Output of a DFT surrogate for real and hypothetical materials.

[an ML model of the study of a defect (r2SCAN+rVV10, against HSE06's band edges, with one trapped carrier's self-interaction removed)] MgAl2SnN4 (Pc), Ag on Mg's site (remark: further charges may be stable): mid-gap defect formation energy in the most favourable chemical-potential limit = 3.4 eV
[ML-r2SCAN] Zn (Fm-3m), dilute As solute: ΔH_sol (elemental solute reference) = 0.7 eV